# Values estimated by a neural network for known or invented materials (not first-principles results)

When Au4Al (P213) is calculated with ML-r²SCAN, the modulus of elasticity is 60 GPa.

We ran ML-HSE on the Fe_Ga defect in GaAl3N4 (P-43m) (remark: further charges may be stable) and found that its donor level (0/+1) below E_c is 4.02 eV.

We ran ML-r²SCAN on NiZn2Al (P63/mmc) and found that its absorptive part of the interband relative permittivity at 0.5 eV is 17.5.

When Y2Mg3Pd (R3m) is calculated with ML-r²SCAN, the density of states at the Fermi energy is 0.76 per eV per atom.

We ran ML-r²SCAN on SrNi2Ga5 (Immm) and found that its imaginary permittivity ε″ at 633 nm is 19.8.

When Ni2RhIr (I-4m2) is calculated with ML-r²SCAN, the absorptive part of the interband relative permittivity at 1.25 eV is 68.

When Zr5CdBi3 (P63/mcm) is calculated with ML-r²SCAN, the absorptive part of the interband relative permittivity at 3 eV is 13.5.

We ran ML-r²SCAN on VRh6Cu5 (Cmmm) and found that its imaginary permittivity ε″ at 633 nm is 32.3.

We ran ML-r²SCAN on Sr2CaAg2CuF14 (C2/c) and found that its VB1–VB2 splitting in the spin channel of the VBM is 0.001 eV.

We ran ML-r²SCAN on the neutral Vac_Ca defect in CaC4O9 (P321) (Ca-rich) and found that its formation energy before geometry optimization is 12.9 eV.

We ran ML-r²SCAN on Y12Al4SiGeSe28 (P21/c) and found that its lattice vibrational free energy at 50 K is 28.6 meV atom⁻¹.

We ran ML-r²SCAN on Y5Si2Te2 (Cmce) and found that its C12 is 35 GPa.